# Output of a DFT surrogate for possibly hypothetical materials (not simulated directly)

## Rb2H2SiS4 in I4/m
ML-r2SCAN+rVV10 results
CBM effective mass: 0.58 m_e

## CaBePF in P4/nmm
ML-r2SCAN meta-GGA results
CBM effective mass: 0.40 m_e

## SrMoIrO6 in P312
ML-r2SCAN meta-GGA results
CBM effective mass: 5.8 m_e

## AgPdSn2F11 in Cc
ML-r2SCAN meta-GGA results
CBM effective mass: 12.5 m_e